Surrogate-model predictions

| Crystal | Theory | Remark | Work per unit area to separate the interface into two free surfaces [J/m²] |
|---|---|---|---|
| Im-3m Ra(110) on Fm-3m Co2MnGa(110) | ML-estimated r2SCAN+rVV10 | - | 1.82 |
| TaB₂(101̄2) [P6/mmm] on a SnSe(100) [Pnma] substrate | ML-estimated r2SCAN+rVV10 | this method failed a lab check: work of separation | 1.73 |
| KNO₃(112̄0) [R3m] on a SrMg₂Bi₂(0001) [P3̄m1] substrate | ML-estimated r2SCAN+rVV10 | - | 0.52 |
| TaIrTe₄(001) [Pmn2₁] on a CuBr(110) [F4̄3m] substrate | ML-estimated r2SCAN+rVV10 | this method failed a lab check: work of separation | 0.21 |